Estimates for ideal, clean interfaces

Q: What does ML-r2SCAN+rVV10 give for AgGaS2(101) on a CuCrO2(1-102) substrate?
A: The work of separation is 1.2 J/m².

Q: What does ML-r2SCAN+rVV10 give for Ta(110)/Ti-terminated Ti3SiC2(0001) (312 MAX structure) (remark: this method has passed no lab check, and failed one on pairs that react)?
A: The work of separation is 4.7 J/m².

Task: estimate the ML-r2SCAN+rVV10 result for Ag(001)/B-terminated TiB2(0001) (aluminium diboride structure) (remark: this method has passed no lab check, and failed one on pairs that react).
Answer: work of separation 2.8 J/m²

Task: estimate the ML-r2SCAN+rVV10 result for ScPt3(100) on an Y2S3(10-1) substrate (remark: this method failed a lab check: work of separation).
Answer: work of separation 1.7 J/m²

Q: What does ML-r2SCAN+rVV10 give for AlTi4N3(0001) on a TbZn(110) substrate?
A: The work of separation is 3.3 J/m².

Task: estimate the ML-r2SCAN+rVV10 result for Be(0001)/KCl(110) (rock salt structure) (remark: this method failed a lab check: a work of adhesion's change between two substrates).
Answer: work of separation 0.4 J/m²

Task: estimate the ML-r2SCAN+rVV10 result for PdSi(011) on a Cu6Sn5(001) substrate.
Answer: work of separation 2.1 J/m²

Q: What does ML-r2SCAN+rVV10 give for PtTe2(0001) on a hexagonal NbN(10-10) substrate?
A: The work of separation is 0.5 J/m².